Estimated by a model fitted to DFT

formula & space group & system & theory & result \\
\hline
beta-Si3N4 & - & B on Si's site next to interstitial C & ML-HSE06 & binding energy (Fermi level at mid-gap) 1.68 eV \\
β-Ga2O3 & C2/m & substitutional Ge on the Ga sublattice beside Ag replacing a Ga atom & ML-predicted HSE06 & complex binding energy, Ag_Ga(0) + Ge_Ga(+1) → Ag_Ga–Ge_Ga(+1) 0.21 eV \\
bulk 2H-WSe2 & - & one Sc atom in place of a host W atom and a single O interstitial side by side & ML-HSE06 & pair binding energy at total charge 0 0.78 eV \\
h-BN & P63/mmc & interstitial Cu next to interstitial H & ML-HSE06 & energy lowering upon pairing, Cu_i(+1) + H_i(+1) → Cu_i–H_i(+2) -0.82 eV \\
monoclinic HfO2 & - & Nb at a site normally held by Hf adjacent to a single W atom replacing Hf & estimated HSE06 & binding energy with pair and constituents neutral 0.05 eV \\
zinc-blende GaAs & - & complex of indium replacing a gallium atom and tantalum on the gallium site & ML-predicted HSE06 & pair binding energy for a Fermi level at the valence band's top 0 eV \\
ceria (CeO2) & Fm-3m & Ti in place of one Ce atom next to interstitial K & ML-estimated HSE06 & energy gain upon Ti_Ce(0) + K_i(+1) → Ti_Ce–K_i(+1) 0.56 eV \\
anatase TiO2 & - & Sc at a Ti site beside a F atom occupying an O site & estimated HSE06 & energy lowering upon pairing, F_O(+1) + Sc_Ti(0) → F_O–Sc_Ti(+1) 0.1 eV \\
4H-SiC & P63mc & interstitial C and a single Ga atom replacing C on neighbouring sites & ML-estimated HSE06 & neutral-state association energy 1.91 eV \\
wurtzite GaN & - & indium at a gallium site paired with yttrium in place of one gallium atom & surrogate HSE06 & binding energy evaluated at mid-gap -0.05 eV \\
ZB InP & - & Ga on P's site next to Li on In's site & ML-estimated HSE06 & binding energy (positive if they attract) (Fermi level at the valence band's top) 2.94 eV \\
m-ZrO2 & - & Nb_Zr substitutional defect immediately neighbouring substitutional Fe on the Zr site & surrogate HSE06 & binding energy for Fe_Zr(+1) + Nb_Zr(+1) → Fe_Zr–Nb_Zr(+2) -0.11 eV \\
zinc-blende CdTe & - & one Y atom in place of a host Cd atom and Si occupying one Te site side by side & ML-HSE06 & Fermi-level-dependent binding energy at the valence band's top 0.27 eV \\
Hf0.5Zr0.5O2 in hafnia's polar orthorhombic form, with Hf and Zr in alternate (001) planes & - & Y_Hf-V_Zr complex & ML-estimated HSE06 & binding energy (positive if they attract) (Y_Hf(-1) + v_Zr(-2) → Y_Hf–v_Zr(-3)) 0.1 eV \\
fluorite CaF2 & - & V_F-Mn_i complex & ML-HSE06 & fixed-charge binding energy (q = -2) 0.15 eV \\
rock-salt MgO & - & Ga on Mg's site next to Hf on Mg's site & ML-estimated HSE06 & binding energy evaluated at the conduction band's bottom 0.65 eV \\